Estimated by a model fitted to DFT

Q: What does ML-predicted HSE06 give for Mg interstitial in the +2 charge state in SiC (P63mc) (4H)?
A: The hopping barrier for long-range diffusion is 2.46 eV.